# Estimates from a network trained on simulations for possibly hypothetical materials (not calculations)

| crystal | space group | method | remark | estimated VBM–CBM gap [eV] |
|---|---|---|---|---|
| C16H24V2Pr2O10 | P-1 | ML-r2SCAN+rVV10 | 4f levels left out | 2.83 |
| C8H7BrClNO | P2_1/c | ML-r2SCAN+rVV10 | - | 3.18 |
| PbAs2F8 | C2 | ML-r2SCAN+rVV10 | - | 5.23 |
| Al5In3Cu6GeC6 | Amm2 | ML-r2SCAN+rVV10 | - | 0.00 |